Estimated by a model fitted to DFT

With ML-predicted r²SCAN+rVV10, we obtain for P63/mmc Mg(0001) on I41/amd BaCu2O2(001) (remark: this method failed a lab check: work of separation) a work of separation (WoS) of 1.3 J/m^2.
Calculations on P213 PdGa(111) on P63/mmc Ti(0001) with ML-predicted r²SCAN+rVV10 yield a work of separation (WoS) of 4 J/m^2.
With ML-predicted r²SCAN+rVV10, we obtain for a film of cubic ZnS(110) on trigonal SnSe₂(0001) a work of separation (WoS) of 0.2 J/m^2.
Calculations on Fd-3m TiW(110) [bcc (110)] on Pnnm Bi2O2S(110) with ML-predicted r²SCAN+rVV10 (remark: this method failed a lab check: work of separation) yield a work of separation (WoS) of 3 J/m^2.
With ML-predicted r²SCAN+rVV10, we obtain for a film of tetragonal Pd₄S(100) on orthorhombic Ru₄Si₃(010) a work of separation (WoS) of 3.7 J/m^2.
Calculations on P63/mmc Er(10-10) on P63/mmc Zr3Al3C5(0001) with ML-predicted r²SCAN+rVV10 yield a work of separation (WoS) of 3.1 J/m^2.
With ML-predicted r²SCAN+rVV10, we obtain for Cu(111)/Pd-terminated delafossite-type PdCoO₂(0001) (remark: this method has passed no lab check, and failed one on pairs that react) an interfacial cleavage energy of 4.2 J/m^2.
Calculations on a film of monoclinic CoGe(100) on rhombohedral PdCoO₂(0001) with ML-predicted r²SCAN+rVV10 yield a work of separation (WoS) of 4.3 J/m^2.